{"compound": "Fe9Ga2Al", "space_group": "P4/mmm", "system": "neutral V_Fe defect, Fe-rich", "method": "ML-r²SCAN", "formation energy before relaxation [eV]": 1.57}
{"compound": "Ba8Ru2Au3", "space_group": "C2/m", "system": "neutral V_Ba defect, Ba-rich", "method": "ML-r²SCAN", "formation energy before relaxation [eV]": 1.94}
{"compound": "Sm3Ga2", "space_group": "I4/mcm", "system": "neutral Ga vacancy, Ga-rich", "method": "ML-r²SCAN", "formation energy before relaxation [eV]": 2.30}
{"compound": "Tm6UO12", "space_group": "R-3", "system": "neutral V_O defect, O-rich", "method": "ML-r²SCAN", "formation energy before relaxation [eV]": 5.7}
{"compound": "ordered Mg1.5Cd1.5Ag2SnS6", "space_group": "P-1", "system": "neutral V_Ag defect, Ag-rich", "method": "ML-r²SCAN", "formation energy before relaxation [eV]": 1.29}
{"compound": "Y2RuO5(O2)", "space_group": "Pmc21", "system": "neutral O vacancy, O-rich", "method": "ML-r²SCAN", "formation energy before relaxation [eV]": 1.98}
{"compound": "Sc3NiGe3", "space_group": "C2/m", "system": "neutral V_Sc defect, Sc-rich", "method": "ML-r²SCAN", "formation energy before relaxation [eV]": 3.23}
{"compound": "Nb2CP MAX phase", "system": "neutral V_C defect, C-rich", "method": "ML-r²SCAN", "formation energy before relaxation [eV]": 1.44}
{"compound": "AgOsCl7", "space_group": "P2_1/c", "system": "neutral V_Cl defect, Cl-rich", "method": "ML-r2SCAN+rVV10", "formation energy before relaxation [eV]": 1.78}
{"compound": "ZrSnS3", "space_group": "Pnma", "system": "neutral V_S defect, S-rich", "method": "ML-r2SCAN+rVV10", "formation energy before relaxation [eV]": 3.36}
{"compound": "Mg7Zn16GeS24", "space_group": "Pm", "system": "neutral V_Zn defect, Zn-rich", "method": "ML-r2SCAN+rVV10", "formation energy before relaxation [eV]": 3.05}
{"compound": "PdInGa4", "space_group": "I4/mcm", "system": "neutral V_Ga defect, Ga-rich", "method": "ML-r²SCAN", "formation energy before relaxation [eV]": 0.85}